Estimates, from a fitted model

CaSiCl6 is described by an ML-estimated Hill shear modulus of 8.8 GPa.
At room temperature the ML-estimated shear modulus of EuAgF4 is approximately 24.4 GPa.